Estimates from a network trained on simulations for real and hypothetical materials (not simulated directly):

We ran ML-r2SCAN on Ba$_{2}$InTlO$_{5}$ (Cm) and found that its distance to the next conduction band is 2.3 eV. We ran ML-r2SCAN on Ag(C6H6)(ClO4) (Cmcm) and found that its distance to the next conduction band is 0.0 eV. When GaAsO3 (P21/m) is calculated with ML-r2SCAN, the distance to the next conduction band is 1.1 eV. When CsBC$_{3}$BrF$_{9}$ (P2$_{1}$3) is calculated with ML-r2SCAN, the distance to the next conduction band is 0.0 eV. We ran ML-r²SCAN+rVV10 on Te15H17Cl2BiO2 (P-1) and found that its distance to the next conduction band is 0.1 eV. When Cs$_{2}$In$_{2}$Ge$_{2}$As$_{7}$ (C222$_{1}$) is calculated with ML-r²SCAN+rVV10, the distance to the next conduction band is 0.1 eV. We ran ML-r²SCAN+rVV10 on BaHgSiS4 (Ama2) and found that its distance to the next conduction band is 0.5 eV. We ran ML-r2SCAN on KMn$_{3}$Cr$_{2}$O$_{8}$(OH)$_{6}$ (R-3m) and found that its distance to the next conduction band is 0.1 eV.